Surrogate-model predictions

* β-Si₃N₄ (P6₃/m), interstitial barium diffusion, +2 charge state: estimated r2SCAN migration barrier 0.2 eV
* 3C-SiC (F4̄3m), interstitial oxygen diffusion, -2 charge state: ML-predicted HSE06 migration barrier 2.97 eV
* corundum Al₂O₃ (R3̄c), interstitial tungsten diffusion, neutral: ML-estimated r2SCAN migration barrier 2.6 eV
* GaN, migration of the Te(N)–V(N) pair, +4 charge state: ML-estimated r2SCAN migration barrier 3.35 eV
* TiO2 (I41/amd), Co migration by the interstitial mechanism, anatase, charge +2: ML-r2SCAN migration barrier 0.71 eV
* ordered ferroelectric Hf₀.₅Zr₀.₅O₂ (Pc), interstitial chromium diffusion, +3 charge state: ML-HSE06 migration barrier 2.69 eV
* bixbyite In₂O₃ (Ia3̄), migration of the W(In)–V(In) pair, neutral: ML-estimated r2SCAN migration barrier 3.38 eV
* zircon-type HfSiO₄ (I4₁/amd), migration of the N(O)–V(O) pair, +3 charge state: estimated r2SCAN migration barrier 2.13 eV